Machine-learning estimates for real and hypothetical materials

We ran ML-r2SCAN on monoclinic Be1 Ca2 O4 in P2_1/c (at a temperature of 300 K) and found that its phonon frequency below which 50% of the heat is carried is 87.6 1/cm.

We ran ML-r2SCAN on monoclinic Co3 Ni4 Pt2 in C2/m and found that its maximum sphere-projected spin moment is 2.08 μB.

When orthorhombic Ca1 Ga1 Ge1 Ru2 in Imm2 is calculated with ML-r2SCAN, the optical reflectivity R at 450 nm is 47.9 %.

When monoclinic Bi1 Br4 Tl1 in C2/c is calculated with ML-r2SCAN+rVV10, the estimated direct gap Eg,dir with spin-orbit coupling included is 2.20 eV.